{"compound": "MoN6Zr3", "space_group": "Ia-3, #206", "method": "ML-DD-r2SCANH with spin-orbit coupling", "lowest direct band-to-band transition energy minus band gap in DD-r2SCANH [eV]": 0.031}
{"compound": "As2BaMg2", "space_group": "P21/c, #14", "method": "ML-DD-r2SCANH with spin-orbit coupling", "lowest direct band-to-band transition energy minus band gap in DD-r2SCANH [eV]": 0.098}
{"compound": "Al5As3S3", "space_group": "Pmm2, #25", "method": "ML-DD-r2SCANH with spin-orbit coupling", "lowest direct band-to-band transition energy minus band gap in DD-r2SCANH [eV]": 0.010}
{"compound": "Sr3Ta4O12F2", "space_group": "P-1", "method": "ML-DD-r2SCANH with spin-orbit coupling", "lowest direct band-to-band transition energy minus band gap in DD-r2SCANH [eV]": 0.148}
{"compound": "Ba9Co6O30SiSr", "space_group": "P21, #4", "method": "ML-DD-r2SCANH", "lowest direct band-to-band transition energy minus band gap in DD-r2SCANH [eV]": 0.022}
{"compound": "Sb3Se6Y", "space_group": "Ibam, #72", "method": "ML-DD-r2SCANH with spin-orbit coupling", "lowest direct band-to-band transition energy minus band gap in DD-r2SCANH [eV]": 0.107}
{"compound": "NaCuSe", "space_group": "Pnma", "method": "ML-DD-r2SCANH with spin-orbit coupling", "lowest direct band-to-band transition energy minus band gap in DD-r2SCANH [eV]": 0.007}
{"compound": "Fr2LiS4V", "space_group": "Fddd, #70", "method": "ML-DD-r2SCANH with spin-orbit coupling", "lowest direct band-to-band transition energy minus band gap in DD-r2SCANH [eV]": 0.032}